Estimates, from a fitted model

# ML-estimated band gap [eV]; ML-estimated mean atomic volume [Å³]; ML-estimated electronic permittivity; ML-estimated formation enthalpy [eV per atom]; ML-estimated Debye temperature [K]
Cs2NiTa2O6 (No. 14) = 2.39 16.95 3.92 -2.5 276
DyErV2O8 = 3.60 13.32 4.02 -3.2 414
PdSeO = 1.08 16.62 11.1 -0.46 232
Ba1.2068Ni0.5172H2.447Cl = 2.72 17.43 3.89 -1.1 257
BaMnBi2O6 (C2/c) = 1.64 14.80 5.7 -1.9 269
ZnOAs0.0004P0.0196 = 3.33 12.06 3.68 -1.8 425
In3SiAg3S7.85O0.15 = 2.20 22.6 5.7 -0.60 214
Y2Be0.2Mg0.8S4 (No. 62) = 3.23 23.3 5.1 -2.1 323
Rb2CoCl6 = 2.27 26.4 3.20 -1.5 163
Al0.64Ga0.36N (No. 186) = 4.83 10.81 4.45 -1.3 787
PdS1.5Se0.5 (No. 61) = 0.72 19.55 12.2 -0.27 235
Cs1.8Cu0.2EuGeS4 (R3c) = 2.31 30.0 4.12 -1.5 177
AlSi3Zn3In2As9 = 1.61 22.9 10.3 -0.32 318
Cs2ZnGe2.82Si0.18S8 = 3.31 27.5 4.23 -0.9 205
Na3Tl2I9 (R-3c) = 2.04 40.3 4.62 -0.8 98.7
Cd0.7Ca0.3O = 3.04 13.27 4.58 -1.9 389
Ca2.3Ba0.7Cr2Si3O12 = 3.54 11.33 3.41 -3.1 653
LiYbSe1.6O0.4 = 2.06 19.62 5.9 -2.1 241
BeTe0.8Se0.2 = 2.84 20.9 6.5 -0.57 351
RbSmSiTe4 = 1.49 35.7 6.8 -1.0 143
K3Ce0.02Y0.98P2O8 = 7.61 14.75 2.59 -3.0 423
Sr1.97Ca0.03NiWO6 = 3.18 12.23 4.29 -2.6 421
SeO = 3.07 18.76 4.50 -0.55 189
NaMgN = 2.19 13.60 4.20 -0.54 591
Fe4P2O11 = 2.16 10.91 4.72 -2.0 556
SrAsS3 (No. 19) = 2.63 24.6 5.2 -1.1 248
Cd3SeO2 (No. 186) = 1.47 19.17 5.8 -1.1 212
Ti0.03Hf0.97Cl4 = 4.41 27.6 3.20 -2.0 155
BiDy0.99Nd0.01CuSe3 = 0.85 24.5 10.6 -1.0 191
Zn0.95Mg0.05Te = 2.33 28.3 7.2 -0.62 223
LiSc(TeO3)2 = 4.20 14.34 3.90 -2.0 318
Mg4CdPr2Se8 = 2.21 24.3 6.5 -1.6 246